Estimated by a model fitted to DFT

ML-r²SCAN+rVV10 gives P-6m2 ZrTe(10-10) on Cmc21 Gd3GaO6(110) (remark: this method failed a lab check: work of separation) an ideal work of separation (W_sep) of 0.39 J/m².
ML-r²SCAN+rVV10 predicts that cubic K2O (111) covered by cubic CdF2 (111) has an ideal work of separation (W_sep) of 0.53 J/m².
ML-r²SCAN+rVV10 gives Fm-3m Cu(111) on P-3m1 Ni2In3(10-10) an ideal work of separation (W_sep) of 2.7 J/m².
ML-r²SCAN+rVV10 gives rhombohedral BaTiF6 (11-20) covered by tetragonal GeO2 (110) an ideal work of separation (W_sep) of 1 J/m².
ML-r²SCAN+rVV10 gives cubic InAs (110) covered by SnSe (100) (Pnma) an ideal work of separation (W_sep) of 0.33 J/m².
ML-r²SCAN+rVV10 gives orthorhombic GdAlO3 (110) covered by hexagonal Ta2GaC (0001) (remark: this method failed a lab check: work of separation) an ideal work of separation (W_sep) of 2.13 J/m².
ML-r²SCAN+rVV10 predicts that CrB-type NiB (111) covered by B35 CoSn (10-10) has an ideal work of separation (W_sep) of 2.79 J/m².
ML-r²SCAN+rVV10 gives Sr(111) on Ta2Si(101) (CuAl2 structure) (remark: this method has passed no lab check, and failed one on pairs that react) a separation work of 1.78 J/m².
ML-r²SCAN+rVV10 gives a Mg (0001) coating on wurtzite-type AlN (11−20) (remark: this method failed its lab check) a separation work of 1.57 J/m².
ML-r²SCAN+rVV10 gives cubic NiAl (110) covered by cubic Mo3Si (110) an ideal work of separation (W_sep) of 4.3 J/m².
ML-r²SCAN+rVV10 predicts that tetragonal BaMoO4 (001) covered by face-centered cubic Pb (100) (remark: this method failed a lab check: work of separation) has an ideal work of separation (W_sep) of 0.33 J/m².
ML-r²SCAN+rVV10 predicts that Fm-3m ZrC(100) on Pm-3m SrTiO3(110) (remark: this method failed a lab check: work of separation) has an ideal work of separation (W_sep) of 1.42 J/m².
ML-r²SCAN+rVV10 predicts that tetragonal Sr2ZnN2 (001) covered by hexagonal Ho (10-10) (remark: this method failed a lab check: work of separation) has an ideal work of separation (W_sep) of 1.69 J/m².
ML-r²SCAN+rVV10 gives orthorhombic LaScO3 (100) covered by cubic AlAs (110) an ideal work of separation (W_sep) of 1.92 J/m².
ML-r²SCAN+rVV10 gives Im-3m Cr(110) on Cmcm YGe3(001) an ideal work of separation (W_sep) of 2.94 J/m².
ML-r²SCAN+rVV10 predicts that P-3m1 ZrS2(0001) on Cmc21 Rb2S3(110) has an ideal work of separation (W_sep) of 0.32 J/m².